Estimates, from a fitted model

# ML-estimated refractive index; ML-estimated bandgap [eV]; ML-estimated highest Raman-active frequency [cm^-1]; ML-estimated Debye temperature Θ_D [K]; ML-estimated high-frequency dielectric constant
Al2Mg3Ge3O12 | 1.78 5.89 910 660 3.1
Cu2Tl2S3O12 | 1.76 2.71 1300 280 3.2
Al2Cu3Si6O18 | 1.64 3.86 1200 550 2.6
Bi3H4Na3O8 | 1.98 3.30 2100 250 3.9
SnBeAs2 | 3.55 1.20 550 350 11
K2H4CuO2F4 | 1.44 3.59 2400 330 2.1
HgRbI3 | 2.13 2.55 170 100 4.4
Dy3NbTl6S10 | 2.90 1.75 330 180 7.6
Rb2Cd2W3Se12 | 2.66 1.72 320 140 6.1
In2La2SrO7 | 2.05 4.06 670 410 4.2
SmCl0.2F0.8O | 1.89 5.54 560 360 3.6
F2 | 1.41 6.13 1100 160 2.2
Ca0.08Sr0.92HPO4 | 1.61 7.61 2000 430 2.7
RbCOF3 | 1.35 8.34 1400 210 1.8
NiNa2F4 | 1.38 5.51 510 450 1.9
Pt2LaNa4F15 | 1.49 3.42 600 260 2.2
YSr3B3O9 | 1.72 6.29 1300 450 3.0
IrI3 | 2.96 1.47 190 130 7.2
Pr2SiSe5 | 2.89 1.84 420 240 7.7
ZnScKSi3O9 | 1.65 6.34 1100 530 2.7
LaO3 | 2.06 2.74 950 370 4.4
SrAl2(GeO4)2 | 1.63 5.65 960 430 2.6
Nd2P2H2Se4O17 | 1.79 5.08 1600 340 3.3
K6S2ClO8F | 1.47 6.79 1100 290 2.2